Neural-network predictions for real and hypothetical materials (not simulated directly).

Calculations on Al2O3-SrO-La2O3-SiO2 glass (molar ratio 34.8:46.8:7.1:11.3) with ML-DFT (r2SCAN) (remark: a learned potential made the glass) yield an energy of formation per atom of -3.23 eV/atom.